Approximate values from a learned model for possibly hypothetical materials:

Q: What does ML-HSE06 give for amorphous As8Si9S68Se15 (remark: a learned potential made the glass)?
A: The estimated bandgap energy with band tails omitted is 2.93 eV.

Q: What does ML-HSE06 give for amorphous Ge–Sb–Te–Se (23 at.% Ge, 27 at.% Sb, 9 at.% Te and 41 at.% Se) (remark: a learned potential made the glass)?
A: The estimated bandgap energy with band tails omitted is 1.57 eV.

Q: What does ML-r²SCAN give for Li2PbTi4SnO12 (Pmm2)?
A: The E_f is -2.75 eV atom⁻¹.

Q: What does ML-r²SCAN give for CoGa3Al4 (I4/mmm)?
A: The shear modulus is 28.9 GPa.

Task: estimate the ML-r²SCAN result for amorphous Si50Y26Al15B9 oxynitride with 14% N (remark: a learned potential made the glass).
Answer: static dielectric constant ε_0 8.7

Task: estimate the ML-r²SCAN+rVV10 result for the Nb–Sb antisite pair in NbInSb (Fddd) (charge: 0).
Answer: formation energy of a close antisite pair 2.79 eV

Q: What does ML-r²SCAN+rVV10 give for a (0 0 1)-oriented surface of SmSrBiTeO6 (P-1)?
A: The surface energy per unit area is 0.61 J/m^2.

Q: What does ML-r²SCAN with HSE06 band edges give for the oxygen self-interstitial in K2U3O8(IO3)4 (P-1) (at the defect's most favorable μ limit) (remark: further charges may be stable)?
A: The formation energy with the Fermi level at midgap is 1.65 eV.